Machine-learning estimates, not calculations

We ran ML-estimated r2SCAN+rVV10 on hexagonal V2AlC(0001) on cubic NiAl(110) and found that its work of separation is 4.48 J/m².
We ran ML-estimated r2SCAN+rVV10 on tetragonal TiAl3(101) on cubic BaSe(100) (remark: this method failed a lab check: work of separation) and found that its work of separation is 0.92 J/m².
We ran ML-estimated r2SCAN+rVV10 on hexagonal Ho(0001) on α-Ti2Se(110) and found that its work of separation is 2.95 J/m².
We ran ML-estimated r2SCAN+rVV10 on Co(0001) on Sr2TiO4(001) (K2NiF4 structure) (remark: this method failed a lab check: a work of adhesion's change between two substrates) and found that its work of separation is 1.06 J/m².